Formula & Symmetry & Case & Method & Energy cost of swapping two nearby atoms [eV] \\
\hline
tetragonal Sr3MnAl2Ag2Pd6 & P-4 & Mn/Pd site exchange, charge: 0 & ML-r²SCAN & 0.39 \\
cubic Tl7Sb36Te22 & Fm-3m & Sb/Tl site exchange, charge: 0 & ML-r²SCAN+rVV10 & 0.34 \\
orthorhombic CaTiAs2 & Pmmn & Ca/Ti site exchange, charge: 0 & ML-r²SCAN & 2.11 \\
Ta3WRu2 & P-4m2 & Ta and W on each other's sites, charge: 0 & ML-r²SCAN & -0.17 \\
orthorhombic Cs2AuBi & Cmcm & Au/Bi site exchange, charge: 0 & ML-r²SCAN+rVV10 & 0.79 \\
TiAl3-type NbGa3 & - & Ga/Nb site exchange, charge: 0 & ML-r²SCAN & 3.60 \\
Ho4Ir7Ge6 & Im-3m & Ir and Ge on each other's sites, charge: 0 & ML-r²SCAN & 2.50 \\
tetragonal Mo5Ir3 & I4/mcm & Mo/Ir site exchange, charge: 0 & ML-r²SCAN & 0.72 \\
hexagonal Al3Fe6Pt2 & P-6m2 & Fe/Al site exchange, charge: 0 & ML-r²SCAN & 0.15 \\
Zn2Si5O12 & C2 & Zn and Si on each other's sites, charge: 0 & ML-r²SCAN & 2.26 \\
rhombohedral S4Pd3In & R-3m & In/Pd site exchange, charge: 0 & ML-r²SCAN & 1.30 \\
cubic ScTe & Fm-3m & Sc/Te site exchange, charge: 0 & ML-r²SCAN+rVV10 & 5.52 \\
monoclinic YBi3O6 & P2_1/m & Bi/Y site exchange, charge: 0 & ML-r²SCAN & 0.52 \\
orthorhombic CaMg14Cu & Amm2 & Ca/Cu site exchange, charge: 0 & ML-r²SCAN & 1.18 \\
triclinic Y4Ge3O12 & P1 & Y/Ge site exchange, charge: 0 & ML-r²SCAN & 2.57 \\
monoclinic LaAlC2 & Cc & Al/La site exchange, charge: 0 & ML-r²SCAN & 4.90 \\